Machine-learning estimates, not calculations

ML-r²SCAN+rVV10 run on film of TiRu(110) on Nb₄AlC₃(0001) finished: work of separation = 4.9 J/m²
ML-r²SCAN+rVV10 run on Im-3m Na(100) on I4/mcm CsN3(112) (remark: this method failed a lab check: work of separation) finished: work of separation = 0.4 J/m²
ML-r²SCAN+rVV10 run on film of Er(101̄1) on TaB(010) finished: work of separation = 4 J/m²
ML-r²SCAN+rVV10 run on film of NbAu₂(101̄1) on NbSe₂(0001) finished: work of separation = 1.4 J/m²
ML-r²SCAN+rVV10 run on film of Al₅C₃N(0001) on YOF(0001) finished: work of separation = 0.5 J/m²
ML-r²SCAN+rVV10 run on film of Mo₃Al₂C(110) on Ni₂Ge(100) finished: work of separation = 3.6 J/m²
ML-r²SCAN+rVV10 run on film of Sr₄As₂O(001) on CdTe(110) finished: work of separation = 0.5 J/m²
ML-r²SCAN+rVV10 run on Pm-3n Nb3Te(111) on P63/mmc Ta4AlC3(0001) finished: work of separation = 3.8 J/m²
ML-r²SCAN+rVV10 run on P63/mmc Hf(10-11) on I4/mmm WSi2(001) finished: work of separation = 4.4 J/m²
ML-r²SCAN+rVV10 run on Pm-3m SrTl(100) on Fm-3m HfC(100) finished: work of separation = 1.3 J/m²
ML-r²SCAN+rVV10 run on film of Cd(101̄1) on BaZrO₃(100) (remark: this method failed a lab check: work of separation) finished: work of separation = 0.7 J/m²
ML-r²SCAN+rVV10 run on film of Ta₅Si₃(101) on Al(111) finished: work of separation = 3.1 J/m²
ML-r²SCAN+rVV10 run on P63/mmc Ti(0001) on P21/m TiS3(001) (remark: this method failed a lab check: work of separation) finished: work of separation = 4 J/m²
ML-r²SCAN+rVV10 run on Zn(0001)/Ti-terminated 211 MAX-structured Ti₂SnC(0001) stack (remark: this method has passed no lab check, and failed one on pairs that react) finished: work of separation = 3.3 J/m²
ML-r²SCAN+rVV10 run on I41/a CaMoO4(112) on P63mc CdS(11-20) finished: work of separation = 0.7 J/m²
ML-r²SCAN+rVV10 run on film of TiAl(101) on rhombohedral Al₂O₃(112̄3) (remark: this method failed a lab check: work of separation) finished: work of separation = 2.1 J/m²
ML-r²SCAN+rVV10 run on film of ZnAl₂O₄(100) on LiBr(100) finished: work of separation = 1.1 J/m²
ML-r²SCAN+rVV10 run on film of Ru(0001) on HfTe₂(0001) finished: work of separation = 1.3 J/m²
ML-r²SCAN+rVV10 run on film of Ag(111) on cubic CdS(100) (remark: this method failed a lab check: work of separation) finished: work of separation = 0.9 J/m²
ML-r²SCAN+rVV10 run on film of NbO(100) on CaSe(100) (remark: this method failed a lab check: work of separation) finished: work of separation = 1.4 J/m²
ML-r²SCAN+rVV10 run on film of Zr₅Al₃C(101̄1) on Ca₂PI(101̄4) (remark: this method failed a lab check: work of separation) finished: work of separation = 1.3 J/m²
ML-r²SCAN+rVV10 run on film of LaMg₂(111) on ScPt₃(111) finished: work of separation = 3.2 J/m²
ML-r²SCAN+rVV10 run on film of Sr₃GaN₃(0001) on SnSe₂(0001) finished: work of separation = 0.6 J/m²
ML-r²SCAN+rVV10 run on film of Bi(0001) on TaIr₃(100) finished: work of separation = 2.6 J/m²
ML-r²SCAN+rVV10 run on Fddd TiGe2(111) on Pnnm CuSe2(001) finished: work of separation = 1.2 J/m²
ML-r²SCAN+rVV10 run on P63/mmc Ta4AlC3(0001) on P21/c MoO2(010) finished: work of separation = 3.8 J/m²
ML-r²SCAN+rVV10 run on film of ZnO(0001)B on InGaN₂(010) [wurtzite (10-10)] finished: work of separation = 2.4 J/m²
ML-r²SCAN+rVV10 run on film of ZrGe₂(010) on PdS₂(001) (remark: this method failed a lab check: work of separation) finished: work of separation = 1.7 J/m²
ML-r²SCAN+rVV10 run on film of InP(110) on LaOS(110) finished: work of separation = 0.9 J/m²
ML-r²SCAN+rVV10 run on P42/mnm TiO2(101) on R3m Sb2TeSe2(0001) finished: work of separation = 0.3 J/m²